monoclinic CrHf3C3 [Cm]
functional: ML-r2SCAN meta-GGA
formation enthalpy: -0.7 eV per atom

ZnSTe (56.25% Te)/AlGaAs (87.5% Al) heterojunction grown on GaAs(001)
functional: ML-HSE06 + spin-orbit coupling
remark: this method failed a lab check
valence band offset E_v(ZnS0.4375Te0.5625) − E_v(Al0.875Ga0.125As): 0.2 eV

Ga2GeS [I-42d], neutral S vacancy, S-rich
functional: ML-HSE06 hybrid DFT
formation energy: 3.4 eV

orthorhombic GaZnGeN3 [C222], (601)-oriented surface
functional: ML-r2SCAN meta-GGA
ionization potential: 5.8 eV

tetragonal Ag3CuSc2 [P4mm]
functional: ML-r2SCAN meta-GGA
bulk elastic modulus: 101 GPa

tetragonal Sn4Ag3Al2Y6 [I-4]
functional: ML-r2SCAN meta-GGA
intrinsic resistivity at 300 K: 85 μΩ·cm

fcc In, dilute limit of Sr doping
functional: ML-r2SCAN meta-GGA
solution energy relative to the elemental solute: -1.4 eV

monolayer ZrS3 on NbN(100)
functional: ML-r²SCAN+rVV10 with HSE06 band edges
remark: this method failed a lab check
electron Schottky barrier: 0.2 eV

Eu3OsO7 [Cmcm]
functional: ML-HSE06 hybrid DFT
estimated band gap: 1.5 eV

Ga2Ge [C2], (40-1) surface
functional: ML-r2SCAN meta-GGA
surface energy per unit area: 0.7 J m-2

Ti2Ni3Rh3 [Pmmm], (120) surface
functional: ML-r2SCAN meta-GGA
E_ads(N) from r2SCAN: -1.1 eV

tungsten-iron amorphous alloy (75 at.% W and 25 at.% Fe)
functional: ML-r2SCAN meta-GGA
remark: a learned potential made the glass
formation energy relative to the pure elements: 0.4 eV per atom

monoclinic Pt3TiMg [P21/m]
functional: ML-r2SCAN meta-GGA
ω_p: 3.1 eV

crystalline Sc3Hf on amorphous HfSiO4 with 4.5 O/nm² between them
functional: ML-r2SCAN meta-GGA
remark: a learned potential made the glass
unrelaxed work of separation: 2.9 J m-2

face-centered cubic Pt(100)/tetragonal InGaSb2(100) [zincblende (110)] stack, fit 2
functional: ML-r²SCAN+rVV10 with HSE06 band edges
remark: this method failed a lab check
electron Schottky barrier: -0.1 eV

tetragonal AlSr2BaO4F [I4/mcm], S(F)
functional: ML-r²SCAN with HSE06 band edges
remark: further charges may be stable
trap level E_t − E_v (0/-1): 1.2 eV

orthorhombic Ba3Ga3Ge2TaO14 [Cmmm]
functional: ML-HSE06 hybrid DFT
estimated band gap: 4.8 eV

a-Ge–As–S (42 at.% Ge, 28 at.% As and 30 at.% S)
functional: ML-r²SCAN+rVV10
remark: a learned potential made the glass
volumetric mass density: 4.2 g/cm³

monoclinic Sn2CdBeNa3P5 [C2/m]
functional: ML-r²SCANh
high-frequency dielectric constant ε_∞: 8.0

a-Ti0.49Ba0.32Nb0.19Ox
functional: ML-r²SCAN with HSE06's shift
remark: a learned potential made the glass; this method failed a lab check
estimated Tauc gap: 4.4 eV

tetragonal Pt3Rh4V [I4/mmm], (102)-oriented surface
functional: ML-r2SCAN meta-GGA
E_ads(H) from r2SCAN: -0.8 eV

Cs3FeI4F [Cm]
functional: ML-r²SCAN+U
shear modulus: 4.8 GPa

tetragonal Au4Pd5W [P4/mmm]
functional: ML-r2SCAN meta-GGA
shear modulus: 48 GPa

Nb4Sn3TeO14 [Pm-3m]
functional: ML-G0W0@HSE06 with spin-orbit coupling
estimated band gap: 1.6 eV

B2 ThTe(110) deposited on hexagonal BN(0001)
functional: ML-r²SCAN+rVV10
remark: this method failed a lab check
interface separation energy: 0.4 J m-2

hexagonal Mg [P63/mmc], dilute limit of Sn doping
functional: ML-r2SCAN meta-GGA
solution energy relative to the elemental solute: -0.3 eV

trigonal MgO2H2(0001) on a monoclinic NiPS3(001) substrate
functional: ML-r²SCAN+rVV10 with HSE06 band edges
valence band offset E_v(MgO2H2) − E_v(NiPS3): 0.9 eV

SrAcScZrO6 [P1]
functional: ML-r2SCAN meta-GGA
formation enthalpy: -3.7 eV per atom

hexagonal ZnTiC [P-62m]
functional: ML-r2SCAN meta-GGA
bulk elastic modulus: 176 GPa

tetragonal VZr7N8 [I4mm], paired Zr-on-V and V-on-Zr antisites, charge: 0
functional: ML-r2SCAN meta-GGA
formation energy of a close antisite pair: -0.1 eV

amorphous As21Ge13Ti11Te34S21
functional: ML-r²SCAN+D3
remark: a learned potential made the glass
estimated electronic gap not counting tail states: 1.2 eV

amorphous yttrium tantalum silicon oxynitride (Y0.37Ta0.33Si0.3O1.49N0.327)
functional: ML-r2SCAN meta-GGA
remark: a learned potential made the glass
energy of formation (E_form): -2.9 eV per atom